Q: What does ML-r²SCAN+rVV10 give for Ag(SeH3)2Br3 (C2/m)?
A: The conduction-band effective mass is 0.42 mₑ.

Q: What does ML-r2SCAN give for Re3Fe/a-HfO2 (remark: a learned potential made the glass; this method failed a lab check)?
A: The EWF is 4.13 eV.